Rough figures, taken from calculations and perturbed at random

Calculations on V_O–Ta_Hf in ordered Hf₀.₅Zr₀.₅O₂ (space group Pc) (ordered alloy phase) with approximate hybrid DFT (HSE06) (remark: some electrons of Ta_Hf(-3) may be the host's own) yield a binding energy (positive if they attract) (Ta_Hf(-3) + v_O(0) → Ta_Hf–v_O(-3)) of 1.21 eV.
With approximate hybrid DFT (HSE06), we obtain for Sn_Hf–Mg_Hf in monoclinic HfO₂ (space group P2₁/c) a binding energy (positive if they attract) (Fermi level at the conduction band's bottom) of -0.59 eV.
With approximate hybrid DFT (HSE06), we obtain for Mn_Ga–F_N in wurtzite GaN a binding energy (positive if they attract) (F_N(+2) + Mn_Ga(-1) → F_N–Mn_Ga(+1)) of 1.19 eV.
Calculations on Cl on C's site next to interstitial C in 4H-SiC (space group P63mc) with approximate hybrid DFT (HSE06) (remark: Cl_C–C_i(-1) has rearranged away from the named sites) yield a binding energy (positive if they attract) (Cl_C(0) + C_i(-1) → Cl_C–C_i(-1)) of 3.67 eV.
Calculations on V_O–Y_Al in alpha-Al₂O₃ with approximate hybrid DFT (HSE06) yield a binding energy (positive if they attract) (Y_Al(0) + v_O(-1) → Y_Al–v_O(-1)) of 1.83 eV.
With approximate hybrid DFT (HSE06), we obtain for V_O–As_Si in quartz (SiO₂) (space group P3₂21) (remark: the host may rearrange around As_Si–v_O(+2); As_Si–v_O(+2) may not be converged) a binding energy (positive if they attract) (As_Si(+1) + v_O(+1) → As_Si–v_O(+2)) of 1.31 eV.
Calculations on Ti_In–N_O in c-In₂O₃ with approximate hybrid DFT (HSE06) yield a binding energy (positive if they attract) (between neutral defects) of 1.66 eV.
Calculations on Y_Al–B_Al in w-AlN with approximate hybrid DFT (HSE06) yield a binding energy (positive if they attract) (B_Al(0) + Y_Al(0) + e⁻ → B_Al–Y_Al(-1)) of 0.58 eV.
Calculations on Zn_In–Cd_In in zincblende InP with approximate hybrid DFT (HSE06) (remark: the host may rearrange around Cd_In–Zn_In(0)) yield a binding energy (positive if they attract) (Cd_In(-1) + Zn_In(-1) + 2 h⁺ → Cd_In–Zn_In(0)) of -0.17 eV.
With approximate hybrid DFT (HSE06), we obtain for Zn_Ga–Ca_Ga in beta-Ga₂O₃ (space group C2/m) a binding energy (positive if they attract) (Ca_Ga(-1) + Zn_Ga(-1) → Ca_Ga–Zn_Ga(-2)) of -0.41 eV.
Calculations on Fᵢ–Sb_Si in zincblende Si₀.₅Ge₀.₅ (ordered alloy phase) with approximate hybrid DFT (HSE06) (remark: F_i can rearrange into a lower defect) yield a binding energy (positive if they attract) (Fermi level at the conduction band's bottom) of 0.52 eV.
Calculations on Si_Sc–Si_Sc in cubic Sc₂O₃ (space group Ia3̄) with approximate hybrid DFT (HSE06) yield a binding energy (positive if they attract) (Si_Sc(-1) + Si_Sc(-1) → Si_Sc–Si_Sc(-2)) of -0.14 eV.
Calculations on Hᵢ–O_N in c-BN with approximate hybrid DFT (HSE06) yield a binding energy (positive if they attract) (Fermi level at the conduction band's bottom) of 1.82 eV.
Calculations on Oᵢ–Oᵢ in bixbyite Y₂O₃ with approximate hybrid DFT (HSE06) yield a binding energy (positive if they attract) (Fermi level at mid-gap) of -1.36 eV.
Calculations on Cl_S–Cl_S in 2H-WS₂ (space group P6₃/mmc) with approximate hybrid DFT (HSE06) yield a binding energy (positive if they attract) (between neutral defects) of 0.59 eV.
Calculations on V_O–V_O in rutile SnO₂ with approximate hybrid DFT (HSE06) (remark: v_O–v_O(+4) may not be converged) yield a binding energy (positive if they attract) (v_O(+2) + v_O(+2) → v_O–v_O(+4)) of -1.09 eV.